Li solute in Pd at 400 K by ML-r2SCAN meta-GGA -> grain boundary segregation free energy 0.0 eV
Au(111)–LaPO₄(001) (monazite type) interface by ML-r²SCAN+rVV10 with HSE06 band edges -> E_c − E_F at the interface 4.0 eV
tetragonal Rb₄Ba₃Y₉Zn₈ in P4/mmm, #123 by ML-r2SCAN meta-GGA -> estimated band gap 0.0 eV
tetragonal Zr₇TiCo₁₆Pt₈ in P4/mmm, #123 by ML-r2SCAN meta-GGA -> E_form -0.5 eV atom⁻¹
cubic YLaPd₄ in F4̄3m, #216 by ML-r2SCAN meta-GGA -> bulk modulus K 121 GPa
monoclinic NaTlBaO₃ in C2/c, #15 by ML-HSE06 hybrid DFT -> estimated band gap 2.4 eV
tetragonal LiBaAl₃N₄ in P4₂/m, #84 by ML-r²SCAN+rVV10 -> hole mass 1.5 m_0
magnetoplumbite-type CaAl₁₂O₁₉(101̄0) surface by ML-r2SCAN meta-GGA -> VBM depth below vacuum 5.8 eV
amorphous SiO₂/HfO₂ gate stack with 10.9×10¹⁴ cations/cm² in its BO_x dipole layer by ML-r2SCAN meta-GGA (remark: a learned potential made the glass; this method failed a lab check; the HfO2 is largely crystalline) -> ΔVt -0.14 V
monoclinic KNiMoO₄F in C2/c, #15 by ML-r2SCAN meta-GGA (remark: without LO-TO splitting) -> highest optical phonon frequency at Γ 938 1/cm
Sn in I41/amd, dilute S solute by ML-r2SCAN meta-GGA -> solution energy relative to the elemental solute 0.0 eV
amorphous Si89Fe7B4 oxide by ML-r2SCAN meta-GGA (remark: a learned potential made the glass) -> static dielectric constant ε_0 3.9